ML estimates for known or invented materials (not simulated directly):

[ML-HSE] Ni2VBO6 [Pnma]: estimated E_gap = 3.31 eV
[ML-DD-RSH-CAM with spin-orbit coupling] CaZrO3 [P63/mmc]: estimated E_gap = 5.74 eV
[ML-HSE] LaNd3Cu2Ir2O12 [P2_1/c] (remark: 4f levels left out): estimated E_gap = 1.10 eV
[an ML model of an optimally tuned hybrid with spin-orbit coupling] RbK2As [Fm-3m]: estimated E_gap = 1.88 eV